Estimated by a model fitted to DFT

Ni(001) in contact with VSi<sub>2</sub>(11−21) (C40 type) by ML-estimated r2SCAN+rVV10 (remark: this method has passed no lab check, and failed one on pairs that react) -> interfacial cleavage energy 4.55 J m-2
tetragonal BaWO<sub>4</sub>(101)/antiferroelectric PbZrO<sub>3</sub>(011) by ML-estimated r2SCAN+rVV10 -> work of separation (WoS) 0.89 J m-2